A fitted model's guesses for materials that may not exist

Formula, Symmetry, Functional, Mean electron effective mass [m_e]
Li2CuO2, "Immm, orthorhombic", ML-r²SCAN, 3.6
Rb4SnPbO6, "Cm, monoclinic", ML-r²SCAN, 0.51
S15H14FMoO2, "C2, monoclinic", ML-r2SCAN+rVV10, 14.3
CoSnF7, "R-3, rhombohedral", ML-r2SCAN+U, 29
BaSr13O3F22, "C2221, orthorhombic", ML-r²SCAN, 0.59
Ba3AsP2, "P-62m, hexagonal", ML-r2SCAN+rVV10, 0.36
Mg7BeSi2N8, "P3m1, trigonal", ML-r²SCAN, 0.33
Ca3MgZn3NiF16, "I41/amd, tetragonal", ML-r²SCAN, 3.2
Hf14InSbTe7S24, "P-3m1, trigonal", ML-r2SCAN+rVV10, 0.61
cubic Ni3B7O13Br, -, ML-r²SCAN, 24.8
Na3Sc3ZrTe8, I4/mcm, ML-r²SCAN, 0.74
Na2CaHfO4, "P2/m, monoclinic", ML-r²SCAN, 0.73
Na2HgGeSe4, "I-4, tetragonal", ML-r2SCAN+rVV10, 0.234
K9BiP4S16, "P21212, orthorhombic", ML-r2SCAN+rVV10, 2.49
Ho3ZnCrRh4O13, "P21/c, monoclinic", ML-r2SCAN+U, 2.48
Si12H8N2Te4Zn, "Fdd2, orthorhombic", ML-r2SCAN+rVV10, 0.90
Mn2SnO4, "Pbam, orthorhombic", ML-r2SCAN+U, 0.31
K2(NO3)(N3), "Pmc21, orthorhombic", ML-r2SCAN+rVV10, 9.2
C11H8Cl2N2OMo, "P-1, triclinic", ML-r2SCAN+rVV10, 7.4
RaSrTi2O6, I4mm, ML-r2SCAN+rVV10, 0.76
Cs6CaCe3PbO12, Cmc21, ML-r²SCAN, 19.2
Sr2InAsO6, Fm-3m, ML-r²SCAN, 0.218
NaYScSbO6, C2/m, ML-r²SCAN, 0.64
MgIn2(BeO3)2, "P-1, triclinic", ML-r²SCAN, 0.37